Estimates, from a fitted model

ML-estimated room-temperature thermal conductivity [W/(m K)]:
Sr3Nd3Sb4As = 1.01
CsMg4Ga5Se12 = 1.26
Nb2VAl [Fm-3m] = 12.1
Cd0.05Zn0.95Te = 6.4
SnTe2Zn = 1.43
Y0.11Al0.89N [P6_3mc] = 6.5
EuI = 1.17
Fe12Tm2As7 = 2.41
Na2AlBr5 = 0.61
SnSe3 = 1.53
KTm(TeO4)2 = 2.86
manganese tetrachloride [P2_1/c] = 1.45
BaMnP2O8 = 2.97
Hg2RbCl5 = 0.401
Sc4BaS7 = 1.86
Ti6AgSb2 = 6.1
Ag6Sr15Se2S16 = 1.05
Ni4OF6 [P6_3mc] = 5.1
Ga2In5Cs9Sb6P4 = 0.84
ZnSnP0.8As1.2 = 3.00
SrSbPbS3F = 0.72
Zr0.61Ti0.39CoSb = 12.1
YTbO3 [Pnma] = 2.44
LiCaAs = 4.21
YKTe3Se = 1.25
BaMgGe2O6 = 2.66
Y0.0112Zr1.1088Ir0.98Sb0.9 = 8.0
PH6N2F5 = 1.23
ZnCd2Se3 = 3.28
Cd4SnGe3P8 = 5.7
lutetium hafnate = 1.78
K3SbTe4 = 0.73